Machine-learning estimates, not calculations

4H-SiC, vanadium interstitial complexed with a substitutional antimony impurity at the carbon site; estimated HSE (remark: shallow levels aren't counted); transition level above valence band (+4/+3) 0.15 eV
low quartz (SiO2), magnesium substituting for silicon paired with scandium in place of one silicon atom; ML-HSE06 (remark: shallow levels aren't counted); E(0/-1) − E_VBM 2.41 eV
HfO2 in Pca21, Lu on Hf's site next to O on Hf's site; ML-estimated HSE06 (remark: shallow levels aren't counted); transition level for -5/-6 relative to the VBM 5.55 eV